A fitted model's guesses for possibly hypothetical materials (not calculations):

When orthorhombic Bi₂MoO₆ (100)/tetragonal BaSrTi₂O₆ (110) [perovskite (100)] is calculated with ML-r²SCAN+rVV10, the shortest interfacial contact distance is 1.96 Å.

When cubic CaO (100)/tetragonal CuBSe₂ (110) is calculated with ML-r²SCAN+rVV10, the shortest interfacial contact distance is 3.03 Å.